Estimates, from a fitted model

# ML-estimated bulk modulus K [GPa]; ML-estimated formation enthalpy [eV/atom]; ML-estimated Young's modulus [GPa]
Mn2Al: 150, -0.20, 244
SmCoSi5: 116, -0.45, 174
ZnVAgO4: 85, -1.76, 69
SbSe2: 29.6, -0.21, 35.4
Cs2Cd5Se4S2: 28.7, -0.93, 32.5
C2.85ClH5N2O2V0.15: 12.2, -0.38, 18.0
BCdF5: 33.5, -2.79, 37.3
PrPt3S4: 125, -0.98, 100
ScMn2Rh2C: 160, -0.53, 193
LuNi4Ge: 163, -0.50, 172
PdClBr: 16.8, -0.54, 19.9
LaTaSb3: 83, -0.71, 96
K2Sr3Ti2MoO10: 91, -2.93, 121
Tl2Pd2O7: 184, -0.65, 156
La2MgS4: 67, -2.24, 81
Sr2ZrMoP3: 71, -1.09, 103
Bi3SI: 32.6, -0.24, 34.0
SmZnO3: 158, -2.76, 165
Zn0.9Be0.1Te: 53, -0.59, 64
Ba2Sm2CuO6: 107, -3.00, 139
ZrTaCr: 159, -0.07, 130
ErFeMo: 127, -0.08, 121
VHO: 126, -1.52, 194
Mg2NAs: 72, -0.64, 113
Cu(CN)2: 26.7, 0.38, 23.7
CaMn6: 78, -0.04, 120
SmAgTe2: 45.4, -1.06, 56
CsAl(GeO3)2: 61, -2.39, 95
K0.9Na1.1MgC2O6: 57, -2.14, 81
IrO3 (iridium trioxide): 129, -0.60, 225
As2Pd3S8: 18.3, -0.27, 28.7
La15Ti6Ga6Co2Ag3: 52, -0.37, 57